Learned estimates of DFT results for known or invented materials (not calculations).

With ML-r2SCAN with hybrid band edges, we obtain for amorphous Y0.6Zr0.4O1.7 on monolayer WSe2 (remark: a learned potential made the glass; this method failed a lab check) a conduction band offset ΔEc (positive if lower in WSe2) of 2.32 eV.
With ML-r2SCAN with hybrid band edges, we obtain for an amorphous In0.6Si0.4O1.7/monolayer WSe2 gate stack (remark: a learned potential made the glass; this method failed a lab check) a conduction band offset ΔEc (positive if lower in WSe2) of -0.73 eV.